Task: estimate the ML-r2SCAN result for tetragonal ScAl4Zn2Ga8 (space group P4/nmm).
Answer: smallest principal Drude plasma energy ħω_p 5.71 eV

Task: estimate the ML-r2SCAN result for tetragonal Mg4PdZn3 (space group P4/mmm).
Answer: smallest principal Drude plasma energy ħω_p 6.81 eV

Task: estimate the ML-r2SCAN result for orthorhombic Rh2Mg5Al (space group Immm).
Answer: smallest principal Drude plasma energy ħω_p 4.30 eV

Task: estimate the ML-r2SCAN result for tetragonal Nb2Al5 (space group P4/mbm).
Answer: smallest principal Drude plasma energy ħω_p 2.83 eV

Q: What does ML-r2SCAN give for orthorhombic MoLa5Ge2 (space group Pbam)?
A: The smallest principal Drude plasma energy ħω_p is 1.74 eV.

Q: What does ML-r2SCAN give for tetragonal Ti2Pd3Sr (space group P4mm)?
A: The smallest principal Drude plasma energy ħω_p is 2.21 eV.

Q: What does ML-r2SCAN give for orthorhombic YRhIn (space group Imma)?
A: The smallest principal Drude plasma energy ħω_p is 3.58 eV.

Task: estimate the ML-r2SCAN result for orthorhombic La6Co3CuSi8Pd4 (space group Immm).
Answer: smallest principal Drude plasma energy ħω_p 1.99 eV

Task: estimate the ML-r2SCAN result for monoclinic Sr4Ti6InMo2PN11 (space group Pm).
Answer: smallest principal Drude plasma energy ħω_p 0.61 eV

Task: estimate the ML-r2SCAN result for Ti18B2S4N3 (space group R3).
Answer: smallest principal Drude plasma energy ħω_p 1.67 eV

Task: estimate the ML-r2SCAN result for SrLaRh2Ga4 (space group I-4m2).
Answer: smallest principal Drude plasma energy ħω_p 2.66 eV

Task: estimate the ML-r2SCAN result for MnBeNb2 (space group P2/c).
Answer: smallest principal Drude plasma energy ħω_p 2.68 eV

Task: estimate the ML-r2SCAN result for hexagonal La3RhIr3Sn2 (space group P-62m).
Answer: smallest principal Drude plasma energy ħω_p 2.37 eV

Task: estimate the ML-r2SCAN result for tetragonal FeIrSi (space group P4/nmm).
Answer: smallest principal Drude plasma energy ħω_p 2.14 eV

Task: estimate the ML-r2SCAN result for hexagonal Sc2Ni12Ga7 (space group P-6).
Answer: smallest principal Drude plasma energy ħω_p 2.23 eV

Task: estimate the ML-r2SCAN result for tetragonal LaAu5Ga2N (space group P4/mmm).
Answer: smallest principal Drude plasma energy ħω_p 4.14 eV